compound, symmetry, method, product of resistivity and electron mean free path along the least favourable axis [×10⁻¹⁶ Ω m²]
Ba5AgAu, P21/m, ML-r2SCAN, 65
AcLa2Ag6Te8S4, I4/mmm, ML-r2SCAN, 452
Lu4Fe7Ni2Mo2Pt, P-3m1, ML-r2SCAN, 34.0
FeNi4Cu3, I4/mmm, ML-r2SCAN, 11.8
Zn4Fe2NiPd, P4/mmm, ML-r2SCAN, 17.7
Mg2PtGa8, P4/mmm, ML-r2SCAN, 12.5
Ca6RhAg5, Cmmm, ML-r2SCAN, 14.4
Mg2CuIn8, P4/mmm, ML-r2SCAN, 11.4
Sr5AuPd3, P63/mcm, ML-r2SCAN, 35.1
CaNb3C4, P2/c, ML-r2SCAN, 24.6
PtAl3Ge, P-1, ML-r2SCAN, 21.6
Nb5ZnSb2, I4/mcm, ML-r2SCAN, 24.2
La3Cu2Zn9, P2, ML-r2SCAN, 26.4
CuTe2Se2, C2/c, ML-r²SCAN+rVV10, 57
SrCa2Sc12Sb15, P4/mmm, ML-r²SCAN+rVV10, 95
KEuS2, R-3m, ML-r²SCAN+rVV10, 233